Estimated by a model fitted to DFT

crystal, functional, remark, interface separation energy [J/m2]
tetragonal Ti₂N(110)/tetragonal WSi₂(001) interface, ML-r2SCAN+rVV10, -, 4.38
orthorhombic Fe₃C(010)/hcp Er(0001) interface, ML-r2SCAN+rVV10, -, 3.24
tetragonal Ta₂Se(001)/trirutile Bi₂MgO₆(110) interface, ML-r2SCAN+rVV10, this method failed a lab check: work of separation, 1.65
cubic Ir(111)/anti-Ruddlesden-Popper Ca₄P₂O(110) interface, ML-r2SCAN+rVV10, this method failed a lab check: work of separation, 1.44
cubic LaZn(110)/monoclinic ScTaO₄(110) interface, ML-r2SCAN+rVV10, this method failed a lab check: work of separation, 1.94
tetragonal VNi₃(101)/tetragonal CuAu(110) interface, ML-r2SCAN+rVV10, -, 3.94
tetragonal CdSnP₂(100)/cubic CdS(100) interface, ML-r2SCAN+rVV10, -, 1.79
hexagonal LaGa₂(101̄2)/orthorhombic FeAl₃Si₂(001) interface, ML-r2SCAN+rVV10, -, 2.63
cubic ThN(100)/hexagonal YCuO₂(101̄0) interface, ML-r2SCAN+rVV10, this method failed a lab check: work of separation, 1.79
cubic La(111)/rhombohedral NiS(022̄1) interface, ML-r2SCAN+rVV10, -, 3.31
R-3 ScCl3(0001) on P63mc ZnO(0001)A, ML-r2SCAN+rVV10, -, 1.12
cubic Laves phase NdPt₂(111)/orthorhombic CaAg(010) interface, ML-r2SCAN+rVV10, -, 2.1